Estimates for ideal, clean interfaces

ML-predicted r²SCAN+rVV10 gives the Nb₂C (100) (Pnma)/ZrRh₃ (100) (Pm3̄m) interface an ideal work of separation (W_sep) of 4.38 J m-2. ML-predicted r²SCAN+rVV10 predicts that P63/mmc PtSb(10-10) on Fm-3m Ni(100) has an ideal work of separation (W_sep) of 2.47 J m-2. ML-predicted r²SCAN+rVV10 gives Tl (0001)/Ca-terminated orthorhombic perovskite-structured CaTiO₃ (010) (remark: this method failed a lab check: a work of adhesion's change between two substrates) a separation work of 0.48 J m-2. ML-predicted r²SCAN+rVV10 predicts that the Cu₂SnTe₃ (121) (Imm2)/BaPd (010) (Cmcm) interface has an ideal work of separation (W_sep) of 1.56 J m-2. ML-predicted r²SCAN+rVV10 predicts that the WN (0001) (P6̄m2)/Pd₃Sn (111) (Pm3̄m) interface has an ideal work of separation (W_sep) of 4.77 J m-2. ML-predicted r²SCAN+rVV10 gives Fm-3m LaH2(111) on Fm-3m ThP(100) an ideal work of separation (W_sep) of 1.28 J m-2. ML-predicted r²SCAN+rVV10 gives the Ag (110) (Fm3̄m)/Sr₄As₂O (001) (I4/mmm) interface (remark: this method failed a lab check: work of separation) an ideal work of separation (W_sep) of 1.06 J m-2. ML-predicted r²SCAN+rVV10 predicts that the Nb₃B₄ (001) (Immm)/InTaO₄ (010) (P2/c) interface (remark: this method failed a lab check: work of separation) has an ideal work of separation (W_sep) of 3.04 J m-2. ML-predicted r²SCAN+rVV10 gives Pnma YAlO3(110) on P-3m1 Pr2O2Se(0001) an ideal work of separation (W_sep) of 1.35 J m-2. ML-predicted r²SCAN+rVV10 gives Cmcm YGe3(010) on P6/mmm TaB2(10-12) an ideal work of separation (W_sep) of 3.28 J m-2. ML-predicted r²SCAN+rVV10 gives the LaNi₂ (110) (Fd3̄m)/Ag (111) (Fm3̄m) interface an ideal work of separation (W_sep) of 2.37 J m-2. ML-predicted r²SCAN+rVV10 predicts that the Mo (110) (Im3̄m)/TiO₂ (112) (I4₁/amd) interface (remark: this method failed a lab check: work of separation) has an ideal work of separation (W_sep) of 1.93 J m-2. ML-predicted r²SCAN+rVV10 predicts that the Nb₃Si (100) (P4₂/n)/Sr₃SnO (100) (Pm3̄m) interface has an ideal work of separation (W_sep) of 2.11 J m-2. ML-predicted r²SCAN+rVV10 predicts that Ibam Ba2ZnAs2(110) on Pnma Ca2Si(001) has an ideal work of separation (W_sep) of 0.94 J m-2. ML-predicted r²SCAN+rVV10 predicts that the Zr₃AlN (021) (Cmcm)/NiTe₂ (0001) (P3̄m1) interface has an ideal work of separation (W_sep) of 2.13 J m-2. ML-predicted r²SCAN+rVV10 predicts that the HoTl (111) (Pm3̄m)/V₅Si₃ (101) (I4/mcm) interface has an ideal work of separation (W_sep) of 3.07 J m-2.